Surrogate-model predictions

{"compound": "zinc monoxide (ZnO)", "system": "complex of arsenic substituting for oxygen and the oxygen self-interstitial", "method": "ML-estimated HSE06", "E_bind (neutral pair from neutral constituents, positive if bound) [eV]": 0.61}
{"compound": "aluminium nitride (AlN)", "system": "complex of lanthanum substituting for aluminum and sulfur substituting for nitrogen", "method": "ML-HSE06", "E_bind (La_Al^0 + S_N^+ → (La_Al–S_N)^+, positive if bound) [eV]": 0.05}